Within ML-DFT (r2SCAN), CuNbF8 (P2/c) is found to have a hole effective mass m_p* of 17 mₑ.

Within ML-r²SCAN+rVV10, the (331) surface of GeAs4S8 (F-43m) is found to have a VBM depth below vacuum of 5.5 eV.